{"compound": "In3MgONSe3 (112)", "space_group": "#11", "method": "ML-r2SCAN+rVV10", "VBM depth below vacuum [eV]": 5.71}
{"compound": "magnesium selenide (11-20)", "space_group": "#186", "method": "ML-r2SCAN", "VBM depth below vacuum [eV]": 6.54}
{"compound": "yttrium tin sulfide (Y2SnS4)", "space_group": "#166", "system": "(10-17) surface", "method": "ML-r2SCAN+D4", "VBM depth below vacuum [eV]": 5.35}
{"compound": "GeSeS (021)", "space_group": "#15", "method": "ML-r2SCAN+D4", "VBM depth below vacuum [eV]": 6.14}
{"compound": "strontium hafnium oxide (Sr2Hf3O8)", "space_group": "#166", "system": "(0001) surface", "method": "ML-r2SCAN", "VBM depth below vacuum [eV]": 3.46}
{"compound": "strontium aluminum tantalate (11-20)", "space_group": "#186", "method": "ML-r2SCAN", "VBM depth below vacuum [eV]": 6.34}
{"compound": "BeGa2O4", "space_group": "Pnma", "system": "(121) surface", "method": "ML-r2SCAN+rVV10", "VBM depth below vacuum [eV]": 7.16}
{"compound": "CoP3O9 (032)", "space_group": "#56", "method": "ML-r2SCAN+U", "VBM depth below vacuum [eV]": 8.51}
{"compound": "lithium cadmium gallium selenide (LiCdGaSe3)", "space_group": "#8", "system": "(010) surface", "method": "ML-r2SCAN", "VBM depth below vacuum [eV]": 6.11}
{"compound": "barium palladium chromium oxide (Ba2PdCrO6)", "space_group": "#164", "system": "(0001) surface", "method": "ML-r2SCAN+rVV10", "VBM depth below vacuum [eV]": 3.54}
{"compound": "scandium tungsten oxide (Sc2WO6)", "space_group": "#13", "system": "(013) surface", "method": "ML-r2SCAN", "VBM depth below vacuum [eV]": 7.16}
{"compound": "sodium yttrium indium sulfide (NaY2InS4)", "space_group": "#166", "system": "(11-20) surface", "method": "ML-r2SCAN+rVV10", "VBM depth below vacuum [eV]": 4.62}
{"compound": "bismuth scandium selenide (BiScSe3)", "space_group": "#160", "system": "(11-23) surface", "method": "ML-r2SCAN+rVV10", "VBM depth below vacuum [eV]": 5.47}
{"compound": "Ca2Ga2Se2S3 (001)", "space_group": "#61", "method": "ML-r2SCAN", "VBM depth below vacuum [eV]": 5.58}
{"compound": "potassium tantalum oxide (KTaO2)", "space_group": "#194", "system": "(0001) surface", "method": "ML-r2SCAN", "VBM depth below vacuum [eV]": 2.61}
{"compound": "cadmium magnesium selenide (Cd4MgSe5)", "space_group": "#160", "system": "(11-20) surface", "method": "ML-r2SCAN+rVV10", "VBM depth below vacuum [eV]": 6.10}